A fitted model's guesses for real and hypothetical materials (not calculations)

| Formula | Method | Remark | Interfacial work of separation [J m⁻²] |
|---|---|---|---|
| WN(0001) deposited on LaRh2(100) | ML-r2SCAN+rVV10 | this method failed a lab check | 4.91 |
| ZrC(100) deposited on TbHg(100) | ML-r2SCAN+rVV10 | this method failed a lab check | 2.43 |
| LaMg(111) deposited on SrS(100) | ML-r2SCAN+rVV10 | this method failed a lab check | 0.81 |
| InNbO4(010) deposited on LuPd(110) | ML-r2SCAN+rVV10 | this method failed a lab check | 2.61 |
| ε-GaSe(0001) deposited on BaZrO3(110) | ML-r2SCAN+rVV10 | this method failed a lab check | 0.30 |
| YMg(110) deposited on As2Se3(010) | ML-r2SCAN+rVV10 | this method failed a lab check | 2.74 |
| I4/mmm MoSi2(101) on F-43m HfPdSn(110) | ML-r2SCAN+rVV10 | this method failed a lab check | 3.11 |
| P-3m1 Co2AlSi2(01-11) on Fm-3m TiN(100) | ML-r2SCAN+rVV10 | this method failed a lab check | 1.79 |
| Sb(0001) deposited on KMgH3(110) | ML-r2SCAN+rVV10 | this method failed a lab check | 0.29 |
| Pt(111) deposited on Ag2BaGeS4(001), fit 2 | ML-r2SCAN+rVV10 | this method failed a lab check | 1.56 |
| NaBr(100) deposited on HfIr3(111) | ML-r2SCAN+rVV10 | this method failed a lab check | 0.82 |
| Pnma PtSi(011) on F-43m BP(110) | ML-r2SCAN+rVV10 | this method failed a lab check | 1.96 |
| CaGa2As2(10-14) deposited on Ca2GeO4(100) | ML-r2SCAN+rVV10 | this method failed a lab check | 0.96 |
| Im-3m K(100) on I4/mcm TiSb2(110) | ML-r2SCAN+rVV10 | this method failed a lab check | 1.02 |
| ZrRh3(110) deposited on SrTiO3(110), fit 2 | ML-r2SCAN+rVV10 | this method failed a lab check | 2.11 |
| CoSi(100) deposited on RbCoS2(0001) (R-3m) | ML-r2SCAN+rVV10 | this method failed a lab check | 0.61 |